Surrogate-model predictions

When a film of Nb (110) on TiAl3 (112) is calculated with surrogate r²SCAN+rVV10, the work per unit area to separate the interface into two free surfaces is 3.7 J/m^2. We ran surrogate r²SCAN+rVV10 on a film of TaRu (101) on BaF2 (111) (remark: this method failed a lab check: work of separation) and found that its work per unit area to separate the interface into two free surfaces is 1.1 J/m^2. We ran surrogate r²SCAN+rVV10 on P63/mcm Nb5N6(10-10) on P63/mmc Mg(10-10) and found that its work per unit area to separate the interface into two free surfaces is 2.5 J/m^2. When La(001) on SrHfO3(001) (orthorhombic perovskite structure) is calculated with surrogate r²SCAN+rVV10 (remark: this method failed a lab check: a work of adhesion's change between two substrates), the reversible work per unit area to separate the interface into two free surfaces is 1.4 J/m^2. We ran surrogate r²SCAN+rVV10 on Pm-3n V3Sb(100) on I41/amd Zr9S2(001) and found that its work per unit area to separate the interface into two free surfaces is 3.9 J/m^2. When a film of Fe3Al (100) on WSe2 (0001) is calculated with surrogate r²SCAN+rVV10 (remark: this method failed a lab check: work of separation), the work per unit area to separate the interface into two free surfaces is 1.2 J/m^2. When a film of PaN (111) on GeF2 (101) is calculated with surrogate r²SCAN+rVV10 (remark: this method failed a lab check: work of separation), the work per unit area to separate the interface into two free surfaces is 3.1 J/m^2. When a film of Cu (111) on TmAu (100) is calculated with surrogate r²SCAN+rVV10, the work per unit area to separate the interface into two free surfaces is 3 J/m^2.